Output of a DFT surrogate for materials that may not exist.

BiNiNbO5 (P-1)
functional: ML-r2SCAN+U
remark: without LO-TO splitting
maximum zone-center phonon frequency (no LO-TO splitting): 845 cm-1

MoCuFeO6 (P42nm, no. 102)
functional: ML-r2SCAN+U
remark: without LO-TO splitting
maximum zone-center phonon frequency (no LO-TO splitting): 782 cm-1

MgZnTe2 (R3m)
functional: ML-r2SCAN+rVV10
remark: without LO-TO splitting
maximum zone-center phonon frequency (no LO-TO splitting): 275 cm-1

MoNiLaO6 (P312, no. 149)
functional: ML-r2SCAN+U
remark: without LO-TO splitting
maximum zone-center phonon frequency (no LO-TO splitting): 760 cm-1

IrAuTe4 (P-6m2, no. 187)
functional: ML-r2SCAN+rVV10
remark: without LO-TO splitting
maximum zone-center phonon frequency (no LO-TO splitting): 187 cm-1

CuBe2GaSe4 (I-42m)
functional: ML-r2SCAN
remark: without LO-TO splitting
maximum zone-center phonon frequency (no LO-TO splitting): 497 cm-1

Ru9Fe3Zn4C4 (P4/nmm, no. 129)
functional: ML-r2SCAN
remark: without LO-TO splitting
maximum zone-center phonon frequency (no LO-TO splitting): 676 cm-1

CdMgK2Sb2 (Pmc21, no. 26)
functional: ML-r2SCAN+rVV10
remark: without LO-TO splitting
maximum zone-center phonon frequency (no LO-TO splitting): 237 cm-1